crystal, space group, theory, remark, result
amorphous As23Si2Se70Te5, -, ML-HSE06, a learned potential made the glass, estimated gap without tail states 2.07 eV
RbScCr2O8, P-1, ML-HSE06, -, electronic permittivity 3.19